Machine-learning estimates, not calculations

{"formula": "AgInO₂ (011̄2) covered by monoclinic ZrO₂ (111̄)", "xc": "ML-estimated r2SCAN+rVV10", "work of separation [J/m²]": 1.46}
{"formula": "P6/mmm TaB2(0001) on Pm-3m ScRh3(111)", "xc": "ML-estimated r2SCAN+rVV10", "work of separation [J/m²]": 5.38}
{"formula": "Sb₂Se₃ (101) covered by Os (101̄0)", "xc": "ML-estimated r2SCAN+rVV10", "remark": "this method failed a lab check: work of separation", "work of separation [J/m²]": 1.99}
{"formula": "CoAl (110) on a La-ended La₂SiO₅ (010) substrate", "xc": "ML-estimated r2SCAN+rVV10", "remark": "this method failed a lab check: a work of adhesion's change between two substrates", "work of separation [J/m²]": 1.16}
{"formula": "SnO (001) covered by CaO₂ (001)", "xc": "ML-estimated r2SCAN+rVV10", "work of separation [J/m²]": 0.77}
{"formula": "CaSe (100) covered by Rb₂Te (110)", "xc": "ML-estimated r2SCAN+rVV10", "work of separation [J/m²]": 0.33}
{"formula": "Fm-3m CaSe(100) on R-3m KLaTe2(0001)", "xc": "ML-estimated r2SCAN+rVV10", "work of separation [J/m²]": 0.2}
{"formula": "NbTe₄ (111) covered by ScPd₃ (111)", "xc": "ML-estimated r2SCAN+rVV10", "work of separation [J/m²]": 1.93}